Machine-learning estimates, not calculations

According to estimated r2SCAN+rVV10, cubic RuAl(100) on a cubic SrF$_{2}$(111) substrate (remark: this method failed a lab check: work of separation) has a work per unit area to separate the interface into two free surfaces of 0.81 J/m². According to estimated r2SCAN+rVV10, Fm-3m Co2MnAl(100) on Cmcm TiSi2(010) has a work per unit area to separate the interface into two free surfaces of 4.13 J/m². At the estimated r2SCAN+rVV10 level, P-3m1 Ta2C(0001) on Fd-3m LaRu2(111) shows a work per unit area to separate the interface into two free surfaces of 3.28 J/m². According to estimated r2SCAN+rVV10, trigonal PtTe$_{2}$(0001) on a trigonal Sm$_{2}$O$_{2}$S(0001) substrate (remark: this method failed a lab check: work of separation) has a work per unit area to separate the interface into two free surfaces of 0.55 J/m². According to estimated r2SCAN+rVV10, the Pb(001)–CaF$_{2}$(111) interface (remark: this method failed a lab check: a work of adhesion's change between two substrates) has a reversible work per unit area to separate the interface into two free surfaces of 0.27 J/m². According to estimated r2SCAN+rVV10, Fm-3m Ac(111) on P6/mmm NbAu2(10-10) has a work per unit area to separate the interface into two free surfaces of 2.9 J/m². At the estimated r2SCAN+rVV10 level, tetragonal Zr$_{2}$Si(001) on a tetragonal Sr$_{3}$SiO$_{5}$(101) substrate (remark: this method failed a lab check: work of separation) shows a work per unit area to separate the interface into two free surfaces of 1.78 J/m². According to estimated r2SCAN+rVV10, cubic Cu(111) on a tetragonal VNi$_{3}$(001) substrate has a work per unit area to separate the interface into two free surfaces of 4.04 J/m². At the estimated r2SCAN+rVV10 level, tetragonal TiAl$_{3}$(112) on a tetragonal Nb$_{5}$Si$_{3}$(101) substrate shows a work per unit area to separate the interface into two free surfaces of 3.53 J/m². According to estimated r2SCAN+rVV10, cubic LiAlGe(110) on an orthorhombic ZnCl$_{2}$(010) substrate has a work per unit area to separate the interface into two free surfaces of 0.98 J/m². At the estimated r2SCAN+rVV10 level, the Ba(110)–La-terminated La$_{2}$SiO$_{5}$(010) interface (remark: this method failed a lab check: a work of adhesion's change between two substrates) shows a reversible work per unit area to separate the interface into two free surfaces of 0.78 J/m². At the estimated r2SCAN+rVV10 level, the Sc(0001)–MoB(110) interface (remark: this method has passed no lab check, and failed one on pairs that react) shows a reversible work per unit area to separate the interface into two free surfaces of 4.04 J/m². At the estimated r2SCAN+rVV10 level, orthorhombic NiSi(001) on a cubic PmPo(100) substrate shows a work per unit area to separate the interface into two free surfaces of 1.67 J/m². At the estimated r2SCAN+rVV10 level, tetragonal TiAl(101) on an orthorhombic LaRh(001) substrate shows a work per unit area to separate the interface into two free surfaces of 2.61 J/m². At the estimated r2SCAN+rVV10 level, cubic Pt(100) on a tetragonal CsAuCl$_{3}$(001) substrate (remark: this method failed a lab check: work of separation) shows a work per unit area to separate the interface into two free surfaces of 0.45 J/m². At the estimated r2SCAN+rVV10 level, monoclinic TaSb$_{2}$(20$\bar{1}$) on a cubic Ca(100) substrate shows a work per unit area to separate the interface into two free surfaces of 1.87 J/m². At the estimated r2SCAN+rVV10 level, tetragonal PrSF(001) on a cubic Ge(100) substrate shows a work per unit area to separate the interface into two free surfaces of 0.89 J/m². According to estimated r2SCAN+rVV10, P63/mmc Hf3Al3C5(0001) on P42/mnm MgH2(110) (remark: this method failed a lab check: work of separation) has a work per unit area to separate the interface into two free surfaces of 1.59 J/m². At the estimated r2SCAN+rVV10 level, P-3m1 Co2AlSi2(11-20) on F-43m BAs(110) (remark: this method failed a lab check: work of separation) shows a work per unit area to separate the interface into two free surfaces of 2.14 J/m². According to estimated r2SCAN+rVV10, tetragonal HfSiO$_{4}$(100) on a tetragonal Dy$_{2}$O$_{2}$Te(101) substrate has a work per unit area to separate the interface into two free surfaces of 0.99 J/m². According to estimated r2SCAN+rVV10, rhombohedral PtCoO$_{2}$(01$\bar{1}$2) on a cubic ZrCoBi(110) substrate (remark: this method failed a lab check: work of separation) has a work per unit area to separate the interface into two free surfaces of 2.91 J/m². At the estimated r2SCAN+rVV10 level, cubic HoTe(100) on a trigonal BaMg$_{2}$Sb$_{2}$(0001) substrate (remark: this method failed a lab check: work of separation) shows a work per unit area to separate the interface into two free surfaces of 0.74 J/m². According to estimated r2SCAN+rVV10, cubic Mo$_{3}$Si(110) on a cubic Al(111) substrate has a work per unit area to separate the interface into two free surfaces of 4.56 J/m². At the estimated r2SCAN+rVV10 level, cubic ZnTe(110) on an orthorhombic YF$_{3}$(010) substrate shows a work per unit area to separate the interface into two free surfaces of 0.34 J/m².